Learned estimates of DFT results for materials that may not exist (not calculations):

Task: estimate the ML-r2SCAN result for the interface between WNi$_{4}$ and Ge(110).
Answer: interfacial energy 0.49 J/m^2

Task: estimate the ML-r2SCAN result for the interface between PtIn$_{2}$ and BP(110).
Answer: interfacial energy 1.92 J/m^2

Q: What does ML-r2SCAN give for the interface between Pt$_{2}$Ga$_{3}$ and AlGaSb$_{2}$(001)?
A: The interfacial energy is 0.47 J/m^2.

Task: estimate the ML-r2SCAN result for the interface between ErSi and InP(001).
Answer: interfacial energy -0.39 J/m^2